Machine-learning estimates for real and hypothetical materials (not calculations):

Calculations on Pu3CoPd2F18 (space group No. 15) with ML-HSE06+D3 yield a predicted band gap of 1.94 eV.

With ML-DFT-HSE06, we obtain for Ca4WN4 (space group No. 160) a predicted band gap of 1.27 eV.

With ML-DD-r2SCANH with spin-orbit coupling, we obtain for BaAl2In4P6 (space group No. 7) a predicted band gap of 1.46 eV.

With ML-DFT-HSE06, we obtain for Ca2Mg2OF6 (space group No. 227) a predicted band gap of 6.34 eV.